ML-r²SCAN+rVV10 predicts that Ru(11-20)/1L-PtTe₂ has a work per unit area to rigidly separate the interface of 3.17 J m-2. ML-r²SCAN+rVV10 gives Pt(111)/1L-SnSe₂ a work per unit area to rigidly separate the interface of 1.90 J m-2. ML-r²SCAN+rVV10 predicts that Nb₂CS₂/1L-ZrS₃ has a work per unit area to rigidly separate the interface of 0.29 J m-2. ML-r²SCAN+rVV10 gives Mg(10-10)/1L-Sb₂Te₃ a work per unit area to rigidly separate the interface of 0.82 J m-2. ML-r²SCAN+rVV10 predicts that monolayer MoTe2 on Ag(111) has a work per unit area to rigidly separate the interface of 0.78 J m-2. ML-r²SCAN+rVV10 gives Fe(110)/1L-h-BN a work per unit area to rigidly separate the interface of 1.15 J m-2. ML-r²SCAN+rVV10 predicts that Td-WTe₂/1L-PdSe₂ has a work per unit area to rigidly separate the interface of 0.28 J m-2. ML-r²SCAN+rVV10 gives monolayer Sb2Te3 on Os(0001) a work per unit area to rigidly separate the interface of 2.02 J m-2. ML-r²SCAN+rVV10 gives PtTe/1L-MoSSe (Se side down) a work per unit area to rigidly separate the interface of 0.34 J m-2. ML-r²SCAN+rVV10 predicts that TiTe₂/1L-Bi₂Se₃ has a work per unit area to rigidly separate the interface of 0.25 J m-2. ML-r²SCAN+rVV10 gives Pb(110)/1L-GaS a work per unit area to rigidly separate the interface of 0.28 J m-2. ML-r²SCAN+rVV10 predicts that Pd(111)/1L-GaTe has a work per unit area to rigidly separate the interface of 1.44 J m-2. ML-r²SCAN+rVV10 gives Cu(111)/1L-PdS₂ a work per unit area to rigidly separate the interface of 1.29 J m-2. ML-r²SCAN+rVV10 predicts that HfN(100)/1L-GaS has a work per unit area to rigidly separate the interface of 1.91 J m-2. ML-r²SCAN+rVV10 predicts that Zn(10-10)/1L-PtSe₂ has a work per unit area to rigidly separate the interface of 0.50 J m-2. ML-r²SCAN+rVV10 predicts that Pd(100)/1L-BiOBr has a work per unit area to rigidly separate the interface of 0.80 J m-2.